Estimates from a network trained on simulations (not calculations)

ML-r2SCAN meta-GGA gives KCaF3 (Pm-3m) a total (electronic + ionic) dielectric constant of 13.7.

ML-r²SCAN+U and HSE06 gives RbCe3HgO7 (C2/m) a total (electronic + ionic) dielectric constant of 16.3.

ML-r2SCAN meta-GGA predicts that CaAu2Cl8 (P21/c) has a total (electronic + ionic) dielectric constant of 5.20.

ML-r2SCAN meta-GGA gives Sr6Bi2Al4O15 (Cc) a total (electronic + ionic) dielectric constant of 16.3.

ML-r²SCAN+U and HSE06 predicts that NaV(SO4)2 (C2/c) has a total (electronic + ionic) dielectric constant of 7.2.

ML-r2SCAN meta-GGA gives SrPd(ZrO3)2 (C2/c) a total (electronic + ionic) dielectric constant of 16.5.

ML-r2SCAN meta-GGA gives Pa3In3C2O16 (P2/m) a total (electronic + ionic) dielectric constant of 15.6.

ML-r²SCAN+U and HSE06 gives CsFeF4 (I4122) a total (electronic + ionic) dielectric constant of 7.7.

ML-r2SCAN meta-GGA gives La3Ta3N8 (P21/c) a total (electronic + ionic) dielectric constant of 116.

ML-r²SCAN+U and HSE06 predicts that BaCrSbO6 (P312) has a total (electronic + ionic) dielectric constant of 16.2.

ML-r2SCAN meta-GGA gives Ga2SiO5 (Pnnm) a total (electronic + ionic) dielectric constant of 8.3.

ML-r²SCAN, with HSE06's ε∞ gives NaLi6IrO6 (C2/m) a total (electronic + ionic) dielectric constant of 10.8.

ML-r²SCAN and HSE06 predicts that Ba4Hf3TiO12 (Amm2) has a total (electronic + ionic) dielectric constant of 38.9.

ML-r2SCAN meta-GGA gives SrCu2O2 (I41/amd) a total (electronic + ionic) dielectric constant of 15.3.

ML-r2SCAN meta-GGA gives Bi4Nb2O11 (P-1) a total (electronic + ionic) dielectric constant of 74.

ML-HSE06 hybrid DFT gives Y2(SO4)3 (C2/c) a total (electronic + ionic) dielectric constant of 7.7.

ML-r²SCAN and r²SCAN+rVV10 predicts that Cs8K4Au18Se15 (Cc) has a total (electronic + ionic) dielectric constant of 8.1.

ML-r²SCAN+U and HSE06 gives Cs2NpCl6 (P-3m1) a total (electronic + ionic) dielectric constant of 6.33.

ML-r2SCAN meta-GGA predicts that Sc2TiO5 (C2/c) has a total (electronic + ionic) dielectric constant of 42.4.

ML-r2SCAN meta-GGA gives Ag2CaSiO4 (I-42m) a total (electronic + ionic) dielectric constant of 11.3.

ML-r2SCAN meta-GGA predicts that α-HgCrO4 has a total (electronic + ionic) dielectric constant of 10.4.

ML-HSEsol predicts that K3BeIn3SiAs14 (R-3m) has a total (electronic + ionic) dielectric constant of 11.2.

ML-r²SCAN and r²SCAN+rVV10 gives PtAs2O6F2 (P-3) a total (electronic + ionic) dielectric constant of 6.26.

ML-r²SCANh predicts that HfTiO4 (P21212) has a total (electronic + ionic) dielectric constant of 68.